## BePAs in No. 51
ML-r2SCAN+rVV10 results
cohesive energy with spin-orbit coupling: 3.80 eV/atom